Machine-learning estimates, not calculations

We ran estimated HSE06 on a K_i interstitial beside substitutional Sn on the Hf sublattice in baddeleyite-type HfO2 and found that its binding energy of the neutral pair is 1.27 eV.
When F at a site normally held by C with K at a site normally held by C as its nearest neighbour in 4H-SiC is calculated with ML-predicted HSE06, the binding energy associated with F_C(+1) + K_C(+1) → F_C–K_C(+2) is 2.8 eV.
When Mg on Ga's site next to Sb on Ga's site in β-Ga2O3 is calculated with ML-predicted HSE06, the complex binding energy for total charge -1 is 0.1 eV.